compound  symmetry  system  functional  result
GaTlS3  Cm  temperature: 300  ML-r²SCAN+rVV10  κ<sub>L</sub> (avg., isotopically pure, 300 K, r2SCAN-BTE) 0.8 W/mK
Ca<sub>3</sub>MgV<sub>12</sub>SeS<sub>24</sub>  P2<sub>1</sub>  -  ML-r²SCAN+D4  κ<sub>L</sub> (avg., isotopically pure, 300 K, r2SCAN-BTE) 1.9 W/mK
Ti2Co2BiSb  Pm  at 300 K  ML-r2SCAN  κ<sub>lat</sub> without phonon-isotope scattering 14 W/mK
Ba7Ni2O9  Fm-3m  at 300 K  ML-r²SCAN+U  κ<sub>lat</sub> without phonon-isotope scattering 1.6 W/mK
beryllium oxide  Fm-3m  at 300 K  ML-r2SCAN  κ<sub>lat</sub> without phonon-isotope scattering 145 W/mK
Mg<sub>2</sub>Al<sub>4</sub>ZnSe<sub>8</sub>S  Pmm2  at 300 K  ML-r2SCAN  κ<sub>lat</sub> without phonon-isotope scattering 9 W/mK
lanthanum aluminate  C2/m  at 300 K  ML-r²SCAN+rVV10  κ<sub>lat</sub> without phonon-isotope scattering 6 W/mK
PbBi2O4  I4/mmm  at 300 K  ML-r2SCAN  κ<sub>lat</sub> without phonon-isotope scattering 2.7 W/mK
Rb<sub>2</sub>KZnBr<sub>5</sub> (rubidium potassium zinc bromide)  I4/mcm  at 300 K  ML-r²SCAN+rVV10  κ<sub>lat</sub> without phonon-isotope scattering 0.4 W/mK
Ra<sub>3</sub>SeO<sub>6</sub>  R-3  at 300 K  ML-r2SCAN  κ<sub>lat</sub> without phonon-isotope scattering 1.2 W/mK
Ag<sub>2</sub>AlRuO<sub>4</sub> (silver aluminum ruthenium oxide)  I-4  -  ML-r2SCAN  κ<sub>L</sub> (avg., isotopically pure, 300 K, r2SCAN-BTE) 1.9 W/mK
BaZn<sub>3</sub>Ga<sub>3</sub>CoO<sub>10</sub>  P2<sub>1</sub>/c  -  ML-r2SCAN  κ<sub>L</sub> (avg., isotopically pure, 300 K, r2SCAN-BTE) 4 W/mK
MnFe<sub>2</sub>O<sub>5</sub> (manganese iron oxide)  Pnnm  at 300 K  ML-r²SCAN+U  κ<sub>lat</sub> without phonon-isotope scattering 11 W/mK
FrAsS3  Immm  at 300 K  ML-r²SCAN+rVV10  κ<sub>lat</sub> without phonon-isotope scattering 0.6 W/mK
Cs<sub>2</sub>SeS<sub>2</sub>  P1  -  ML-r²SCAN+rVV10  κ<sub>L</sub> (avg., isotopically pure, 300 K, r2SCAN-BTE) 0.5 W/mK
nickel metavanadate  Pbcn  at 300 K  ML-r2SCAN  κ<sub>lat</sub> without phonon-isotope scattering 6 W/mK
Ga9Sb9Te9S8  P31m  temperature: 300  ML-r²SCAN+rVV10  κ<sub>L</sub> (avg., isotopically pure, 300 K, r2SCAN-BTE) 2.9 W/mK
Y<sub>4</sub>ScInC<sub>3</sub>S<sub>3</sub>  Cmm2  -  ML-r2SCAN  κ<sub>L</sub> (avg., isotopically pure, 300 K, r2SCAN-BTE) 5 W/mK
ordered GaBiTe<sub>1.5</sub>Se<sub>1.5</sub>IrRh  C2  -  ML-r2SCAN  κ<sub>L</sub> (avg., isotopically pure, 300 K, r2SCAN-BTE) 6 W/mK
Cd<sub>2</sub>AuAlS<sub>4</sub> (cadmium gold aluminum sulfide)  I-42m  at 300 K  ML-r2SCAN  κ<sub>lat</sub> without phonon-isotope scattering 0.6 W/mK
Sc<sub>2</sub>Cr<sub>3</sub>HO<sub>6</sub>F  P2/m  temperature: 300  ML-r2SCAN  κ<sub>L</sub> (avg., isotopically pure, 300 K, r2SCAN-BTE) 11 W/mK
NaGaW<sub>2</sub>O<sub>8</sub> (sodium gallium tungsten oxide)  C2/c  at 300 K  ML-r²SCAN+U  κ<sub>lat</sub> without phonon-isotope scattering 2.6 W/mK
PtSiS<sub>4</sub>  P2/m  temperature: 300  ML-r²SCAN+rVV10  κ<sub>L</sub> (avg., isotopically pure, 300 K, r2SCAN-BTE) 41 W/mK
Y24Al7WO48  R-3  at 300 K  ML-r2SCAN  κ<sub>lat</sub> without phonon-isotope scattering 5 W/mK